Machine-learning estimates, not calculations

At the ML-r2SCAN+rVV10 level, the InGaN2(110) [wurtzite (10-10)]/AgInS2(110) interface shows a work of separation (WoS) of 1.14 J/m².

At the ML-r2SCAN+rVV10 level, the IrO2(110)/CuAu3(100) interface shows a work of separation (WoS) of 2.17 J/m².

According to ML-r2SCAN+rVV10, the YCu5(0001)/MgPd(110) interface has a work of separation (WoS) of 2.76 J/m².

According to ML-r2SCAN+rVV10, the Er(0001)/PtAl(111) interface has a work of separation (WoS) of 4.07 J/m².

At the ML-r2SCAN+rVV10 level, the Na(110)/Hf3Ge2(100) interface shows a work of separation (WoS) of 1.05 J/m².

At the ML-r2SCAN+rVV10 level, the BAs(110)/Te2O5(10-1) interface shows a work of separation (WoS) of 2.19 J/m².

According to ML-r2SCAN+rVV10, the Ir2P(110)/Fe(110) interface has a work of separation (WoS) of 4.82 J/m².

According to ML-r2SCAN+rVV10, Ni(001) on LiCl(110) (rock salt structure) (remark: this method failed a lab check: a work of adhesion's change between two substrates) has an interfacial cleavage energy of 0.8 J/m².